Properties predicted by machine learning:

When Li4MnAlO6 in C2, No. 5 is calculated with ML-r2SCAN+U, the magnitude of the spin polarization at the Fermi level is 100 %.